Estimates for ideal, clean interfaces

| compound | theory | remark | interfacial work of separation [J/m²] |
|---|---|---|---|
| Fd-3m MgSc2S4 (110)/Fm-3m Rb2PbCl6 (110) | ML-estimated r2SCAN+rVV10 | - | 0.4 |
| Re(0001) on NbSi2(11−21) (C40 structure) | ML-estimated r2SCAN+rVV10 | this method has passed no lab check, and failed one on pairs that react | 4.8 |
| C2/m As2Te3 (100)/R-3m RbErS2 (0001) | ML-estimated r2SCAN+rVV10 | - | 0.3 |
| I4/mmm HfH2 (101)/Fm-3m Co2MnAl (100) | ML-estimated r2SCAN+rVV10 | - | 3.4 |
| Pm-3m FeCo (110)/I4/mcm Ta2B (211) | ML-estimated r2SCAN+rVV10 | - | 5.2 |
| P63/mmc AlTi4N3(0001) on Pm-3m ScRh3(110) | ML-estimated r2SCAN+rVV10 | - | 5.2 |
| P2/c InNbO4(010) on Fdd2 PtF4(010) | ML-estimated r2SCAN+rVV10 | - | 1.2 |
| R-3m LiPb(01-12) on Ia-3 Mg3P2(110) | ML-estimated r2SCAN+rVV10 | this method failed a lab check: work of separation | 0.8 |
| Fm-3m CeO2 (111)/R-3m Ba2NF (01-12) | ML-estimated r2SCAN+rVV10 | - | 0.8 |
| P4/nmm SnO (001)/Fm-3m MnS (100) | ML-estimated r2SCAN+rVV10 | - | 0.6 |
| C2/m Pt3Si (11-1)/P4/nmm ThOTe (001) | ML-estimated r2SCAN+rVV10 | this method failed a lab check: work of separation | 1.2 |
| R-3m CdCl2(0001) on I4/mmm Bi2O2Se(101) | ML-estimated r2SCAN+rVV10 | - | 0.3 |
| Cmcm Y3Ge4 (001)/I4/mcm Co2B (110) | ML-estimated r2SCAN+rVV10 | - | 3.5 |
| Cmcm TiSi2(010) on Pnnm CaCl2(010) | ML-estimated r2SCAN+rVV10 | this method failed a lab check: work of separation | 0.6 |
| Fddd TiGe2(111) on Pnma HfSi(001) | ML-estimated r2SCAN+rVV10 | - | 2.4 |
| Pnma Sr3GeO(100) on Pm-3m PbTiO3(110) | ML-estimated r2SCAN+rVV10 | - | 1.4 |
| Pm-3m LaPb3 (111)/P63/mmc Ti2InN (0001) | ML-estimated r2SCAN+rVV10 | - | 2.8 |
| P-6m2 LiPd (10-10)/R32 Ni3S2 (10-11) | ML-estimated r2SCAN+rVV10 | - | 2.3 |
| Sc(0001) on Hf-ended HfB2(0001) (aluminium diboride structure) | ML-estimated r2SCAN+rVV10 | this method has passed no lab check, and failed one on pairs that react | 3.7 |
| P63/mmc Os (0001)/Fd-3m YRh2 (110) | ML-estimated r2SCAN+rVV10 | - | 4.1 |
| Cmc21 Cs2S3 (110)/P-421m BaS3 (101) | ML-estimated r2SCAN+rVV10 | - | 0.5 |
| Ba (110) bonded to GaN (10−10) (wurtzite type) | ML-estimated r2SCAN+rVV10 | this method failed its lab check | 1.7 |
| P4/mmm NbIr (110)/I4/mmm La2BiO2 (103) | ML-estimated r2SCAN+rVV10 | - | 2.3 |
| Ibam SiS2 (110)/Fdd2 Ba3P4 (010) | ML-estimated r2SCAN+rVV10 | - | 0.3 |
| Hf (0001) bonded to Si2N2O (110) (sinoite type) | ML-estimated r2SCAN+rVV10 | this method failed its lab check | 2.8 |
| I41md NbAs (101)/Fm-3m RbCl (100) | ML-estimated r2SCAN+rVV10 | this method failed a lab check: work of separation | 0.4 |
| Cmcm ZrSi2 (001)/Pm-3m Ni3Ge (100) | ML-estimated r2SCAN+rVV10 | - | 4.8 |
| Pm-3m Fe4N (110)/Im-3m Li (110) | ML-estimated r2SCAN+rVV10 | - | 2 |
| R32 Ni3Se2 (01-12)/Fm-3m Rb2PbCl6 (110) | ML-estimated r2SCAN+rVV10 | this method failed a lab check: work of separation | 0.9 |
| P6/mmm TaB2(10-12) on Fd-3m LiZn(110) | ML-estimated r2SCAN+rVV10 | - | 2.8 |
| P-62m TaN (10-11)/Fm-3m HfC (100) | ML-estimated r2SCAN+rVV10 | - | 2.2 |
| I4/mmm MoSi2 (001)/I41/amd Sn (110) | ML-estimated r2SCAN+rVV10 | - | 1.6 |